Approximate values from a learned model for materials that may not exist:

hexagonal La2AgPS2 (No. 189)
functional: ML-r2SCAN
optical dielectric constant calculated with r2SCAN: 9.5

junction between In0.5Ga0.5As0.9375Sb0.0625 and InAlAs (In fraction 0.3125) on InP(001)
functional: ML-HSE06 + spin-orbit coupling
remark: this method failed a lab check
conduction band lineup (In0.3125Al0.6875As measured from In0.5Ga0.5As0.9375Sb0.0625): 0.79 eV

hexagonal Hf4C2SeS (No. 187), (0001)-oriented surface
functional: ML-r2SCAN
work function φ: 5.06 eV

Si0.5Ti0.25Y0.25O1.88 glass
functional: ML-r2SCAN
remark: a learned potential made the glass
form. energy: -3.18 eV/atom

orthorhombic V6GaAl5 (No. 65)
functional: ML-r2SCAN
remark: without LO-TO splitting
highest Γ-point phonon frequency: 369 cm⁻¹

monoclinic Ca2Sb2O2Zn3 (No. 12), (3 3 -2)-oriented surface, from the bulk band edges
functional: ML-HSE06
ionization energy: 3.93 eV

cubic BaSrCa4 (No. 216), (2 1 0)-oriented surface
functional: ML-PBEsol
work function φ: 2.70 eV

Sn0.54Si0.27Bi0.19O1.91 glass
functional: ML-r2SCAN+rVV10
remark: a learned potential made the glass
material density: 5.80 g cm⁻³